A fitted model's guesses for possibly hypothetical materials (not first-principles results):

When a-Sn–Sb–Te–Se (7 at.% Sn, 61 at.% Sb, 9 at.% Te and 23 at.% Se) is calculated with ML-r2SCAN (remark: a learned potential made the glass), the static dielectric constant is 41.8.

We ran ML-r2SCAN on amorphous Y31Se36Te33 (remark: a learned potential made the glass) and found that its static dielectric constant is 21.6.

When a-InSnAlMgOx (In:Sn:Al:Mg = 37:33:19:11) is calculated with ML-r2SCAN (remark: a learned potential made the glass), the static dielectric constant is 13.9.

We ran ML-r2SCAN on a-Ge–Sb–Te–Se (32 at.% Ge, 5 at.% Sb, 31 at.% Te and 32 at.% Se) (remark: a learned potential made the glass) and found that its static dielectric constant is 18.5.

When a-Sr–Te–Se (25 at.% Sr, 22 at.% Te and 53 at.% Se) is calculated with ML-r2SCAN (remark: a learned potential made the glass), the static dielectric constant is 18.7.

We ran ML-r2SCAN on a-Al-Lu-O-N (cation ratio Al:Lu = 87:13, N/(N+O) = 0.5) (remark: a learned potential made the glass) and found that its static dielectric constant is 10.6.

When a-HfTiLaOx (Hf:Ti:La = 70:18:12) is calculated with ML-r2SCAN (remark: a learned potential made the glass), the static dielectric constant is 21.2.

When a-Hf-Al-O-N (cation ratio Hf:Al = 55:45, N/(N+O) = 0.26) is calculated with ML-r2SCAN (remark: a learned potential made the glass), the static dielectric constant is 16.5.

We ran ML-r2SCAN on amorphous Mo58La42 oxide (remark: a learned potential made the glass) and found that its static dielectric constant is 16.5.

When a-AlTaMgOx (Al:Ta:Mg = 58:29:13) is calculated with ML-r2SCAN (remark: a learned potential made the glass), the static dielectric constant is 11.7.

When amorphous Bi92Si8 oxynitride with 50% N is calculated with ML-r2SCAN (remark: a learned potential made the glass), the static dielectric constant is 27.8.

We ran ML-r2SCAN on a-Si0.591N0.409:H (34 at.% H, 2.417 g/cc) (remark: a learned potential made the glass) and found that its static dielectric constant is 8.6.

We ran ML-r2SCAN on a-HfLaOx (Hf:La = 58:42) (remark: a learned potential made the glass) and found that its static dielectric constant is 21.8.

When a-TePbTiOx (Te:Pb:Ti = 69:23:8) is calculated with ML-r2SCAN (remark: a learned potential made the glass), the static dielectric constant is 23.3.

We ran ML-r2SCAN on a-NbH (atomic ratio Nb:H = 75:25, 2.448 g/cc) (remark: a learned potential made the glass) and found that its static dielectric constant is 17.0.

We ran ML-r2SCAN on amorphous indium silicon tantalum oxide (Si/(In+Si+Ta) = 0.14, Ta/(In+Si+Ta) = 0.08) (remark: a learned potential made the glass) and found that its static dielectric constant is 15.1.